Estimates from a network trained on simulations for possibly hypothetical materials (not calculations)

With ML-PBEsol, we obtain for K2O3Si (No. 36) an estimated band gap of 3.89 eV.